Estimates, from a fitted model

# ML-estimated formation energy [eV atom⁻¹]; ML-estimated temperature of fusion [K]
GaLuO3 = -3.1 2217
BrGaSe4Sr3 = -1.9 1459
NdO2 = -3.2 2361
NbAl1.64Cu0.36 = -0.45 1805
Mo1.7Pt0.3 (Pmma) = -0.06 2197
Ce0.9Sc0.1O1.925 = -3.8 2684
Sr0.9Cd0.1S = -2.3 2027
O2PRb = -2.2 838